Machine-learning estimates, not calculations

I4/mcm Cr5B3(112) on Pnma TcP3(100) was studied in surrogate r2SCAN+rVV10 (remark: this method failed a lab check: work of separation), where its interface separation energy equals 3.6 J m⁻².
I-42d CuBSe2(101) on F-43m BN(110) was studied in surrogate r2SCAN+rVV10, where its interface separation energy equals 0.6 J m⁻².